Rough figures, taken from calculations and perturbed at random

## 4H-silicon carbide, nitrogen-nitrogen pair (Nᵢ–Nᵢ)
approximate HSE06 results
remark: the host may rearrange around N_i–N_i(+2); N_i can rearrange into a lower defect
pairing energy (EF at midgap, energy released on pairing): 2.78 eV

## silicon, tellurium-vacancy complex (Te_Si–V_Si)
approximate HSE06 results
remark: the host may rearrange around v_Si(-2)
pairing energy ((Te_Si-V_Si)²⁻ formed from Te_Si⁰ + V_Si²⁻, energy released on pairing): 2.99 eV

## monoclinic gallium(III) oxide, lithium-vacancy pair (Li_Ga–V_O)
approximate HSE06 results
pairing energy ((Li_Ga-V_O)²⁺ formed from Li_Ga⁰ + V_O²⁺, energy released on pairing): 0.94 eV

## monoclinic ZrO2 (space group P21/c), La on Zr's site next to Sc on Zr's site
approximate HSE06 results
remark: the host may rearrange around La_Zr–Sc_Zr(+1); a lower state of La_Zr–Sc_Zr(+1) may be missing; the host may rearrange around La_Zr(+1)
pairing energy ((La_Zr-Sc_Zr)⁺ formed from La_Zr⁺ + Sc_Zr⁰, energy released on pairing): 2.07 eV

## monoclinic hafnia, nitrogen-titanium pair (N_O–Ti_Hf)
approximate HSE06 results
pairing energy ((N_O-Ti_Hf)²⁺ formed from N_O²⁺ + Ti_Hf⁰, energy released on pairing): 0.97 eV

## α-aluminum oxide (space group R3̄c), carbon-gallium pair (C_Al–Ga_Al)
approximate HSE06 results
remark: C_Al–Ga_Al(-5) can rearrange into a lower defect; C_Al–Ga_Al(-5) has rearranged away from the named sites; the host may rearrange around C_Al–Ga_Al(-5); some electrons of C_Al–Ga_Al(-5) may be the host's own; C_Al–Ga_Al(-5) may not be converged; the host may rearrange around C_Al(-3); some electrons of Ga_Al(-2) may be the host's own
pairing energy (EF at the CBM, energy released on pairing): 1.53 eV